Machine-learning estimates, not calculations

crystal	space group	system	method	result
polar orthorhombic HfO2	-	Cd on Hf's site next to Zr on Hf's site	ML-HSE06	binding energy (positive if they attract) (between neutral defects) 0.1 eV
wurtzite GaN	P63mc	Si on N's site next to a vacancy of N	estimated HSE06	stabilization energy of the pair in Si_N(0) + v_N(+1) → Si_N–v_N(+1) 0.69 eV